Estimates for ideal, clean interfaces

ML-r²SCAN+rVV10 predicts that a BaZnO₂(011̄2)/CdSiAs₂(101) junction has a work per unit area to separate the interface into two free surfaces of 0.71 J/m^2.

ML-r²SCAN+rVV10 gives P4/mmm MnPt(001) on Pnma PdSi(101) a work per unit area to separate the interface into two free surfaces of 3.28 J/m^2.

ML-r²SCAN+rVV10 predicts that a Ta₂C(0001)/MgAl₂C₂(0001) junction (remark: this method failed a lab check: work of separation) has a work per unit area to separate the interface into two free surfaces of 2.77 J/m^2.

ML-r²SCAN+rVV10 gives a SrHg(100)/MgO(100) junction (remark: this method failed a lab check: work of separation) a work per unit area to separate the interface into two free surfaces of 0.48 J/m^2.

ML-r²SCAN+rVV10 gives a TiN(100)/LiGa(110) junction a work per unit area to separate the interface into two free surfaces of 1.16 J/m^2.

ML-r²SCAN+rVV10 gives Rh(001) on top of TiSi₂(010) (C54 type) (remark: this method has passed no lab check, and failed one on pairs that react) a reversible work per unit area to separate the interface into two free surfaces of 5.27 J/m^2.

ML-r²SCAN+rVV10 gives P-6m2 ZrTe(11-20) on Pbam Ru5Si3(100) a work per unit area to separate the interface into two free surfaces of 2.95 J/m^2.

ML-r²SCAN+rVV10 gives Ca(111) on PtSi(011) (MnP structure) (remark: this method has passed no lab check, and failed one on pairs that react) a reversible work per unit area to separate the interface into two free surfaces of 2.64 J/m^2.